These calculated values have been blurred a little, so none is exact

Formula; Case; Theory; Remark; Result
baddeleyite-type HfO2; complex of N replacing an O atom and a vacancy on the O site; approximate HSE06; "N_O–v_O(+6) may not be converged; the host may rearrange around N_O–v_O(+5)"; position of the +6/+5 level above the VBM 0.7 eV
zinc-blende AlAs; vacancy left by a missing As atom and an extra H atom between lattice sites on neighbouring sites; approximate HSE06; -; distance of the -1/-2 level below the conduction band 0.32 eV
diamond-cubic Ge; vacancy of Ge next to interstitial Li; approximate HSE06; the atom fills the vacancy; charge-conserving binding energy for v_Ge(-1) + Li_i(+1) → v_Ge–Li_i(0) 0.53 eV
diamond cubic Si; first-neighbour pair formed by the B-on-Si substitution and a single B atom replacing Si; approximate HSE06; -; binding energy (positive if they attract) (B_Si(-1) + B_Si(-1) + 2 h⁺ → B_Si–B_Si(0)) -0.29 eV